Provenance: each value below was estimated by a machine-learned model emulating the named method, and none was calculated or measured. Some random noise has been added.

[estimated HSE] The association energy for neutral defects (energy released on pairing) for Mo_{i}-Li_{B} in h-boron nitride is 6.0 eV.
For interstitial B next to interstitial Cr in zinc-blende GaP (F-43m), the pairing energy (positive = bound) for neutral defects at the estimated HSE level of theory is 2.6 eV.
Estimated HSE E_b for neutral pair from neutral constituents (energy released on pairing) for the Cd-Ru pair (Cd_C–Ru_C) in cubic diamond (carbon): about -0.18 eV.
Q: What is the estimated HSE pairing energy (neutral pair from neutral constituents, positive means attraction) for the ($\mathrm{Ca_{B}}$–$\mathrm{Cl_{i}}$) defect complex in cubic BAs? A: about 3.0 eV.
